Estimates for ideal, clean interfaces

ML-r²SCAN+rVV10 predicts that hexagonal TiSe(10-10) with a monoclinic Nb2Se(001) overlayer has a work of separation (WoS) of 1 J/m².